{"formula": "orthorhombic In3La12Sb", "sg": "Cmcm, No. 63", "xc": "ML-r²SCAN", "electrical resistivity times electron MFP [×10⁻¹⁶ Ω m²]": 25}
{"formula": "tetragonal MgMnScSn", "sg": "P4/mmm, No. 123", "xc": "ML-r²SCAN", "electrical resistivity times electron MFP [×10⁻¹⁶ Ω m²]": 21}
{"formula": "orthorhombic S2Ta3", "sg": "Cmcm, No. 63", "xc": "ML-r²SCAN", "electrical resistivity times electron MFP [×10⁻¹⁶ Ω m²]": 22}
{"formula": "triclinic Ag21Al11Ga21HfSc5", "sg": "P1, No. 1", "xc": "ML-r²SCAN", "electrical resistivity times electron MFP [×10⁻¹⁶ Ω m²]": 21}
{"formula": "tetragonal InPt4Sr2Zn3", "sg": "P-4m2, No. 115", "xc": "ML-r²SCAN", "electrical resistivity times electron MFP [×10⁻¹⁶ Ω m²]": 18}
{"formula": "trigonal GaMg2OsSr", "sg": "P-3m1, No. 164", "xc": "ML-r²SCAN", "electrical resistivity times electron MFP [×10⁻¹⁶ Ω m²]": 19}
{"formula": "orthorhombic Ag5Ni5Sr2", "sg": "Pmmm, No. 47", "xc": "ML-r²SCAN", "electrical resistivity times electron MFP [×10⁻¹⁶ Ω m²]": 18}
{"formula": "BaAu11Mg", "sg": "C2/m", "xc": "ML-r²SCAN", "electrical resistivity times electron MFP [×10⁻¹⁶ Ω m²]": 20}
{"formula": "Ca3ScP4", "sg": "Cmmm", "xc": "ML-r²SCAN", "electrical resistivity times electron MFP [×10⁻¹⁶ Ω m²]": 24}
{"formula": "orthorhombic Ba6Cu2Ni", "sg": "Immm, No. 71", "xc": "ML-r²SCAN", "electrical resistivity times electron MFP [×10⁻¹⁶ Ω m²]": 46}
{"formula": "Pt3IrTe8", "sg": "C2/m", "xc": "ML-r2SCAN+rVV10", "electrical resistivity times electron MFP [×10⁻¹⁶ Ω m²]": 31}
{"formula": "orthorhombic Cu6Li6Ti", "sg": "Immm, No. 71", "xc": "ML-r²SCAN", "electrical resistivity times electron MFP [×10⁻¹⁶ Ω m²]": 16}